At the ML-r²SCAN+rVV10 level, the (11-2) surface of Ca12Hg6P4As2S9 in C2/m shows a surface energy per unit area of 0.68 J/m2. According to ML-r²SCAN+rVV10, the (0001) surface of La6SeCl8 in R-3 has a surface energy per unit area of 0.23 J/m2.